Surrogate-model predictions for possibly hypothetical materials (not first-principles results)

Task: estimate the ML-r²SCAN with HSE06 band edges result for the Ag₃Sn/GaN(0001) interface (remark: this method failed a lab check).
Answer: Schottky barrier height for electrons 0.79 eV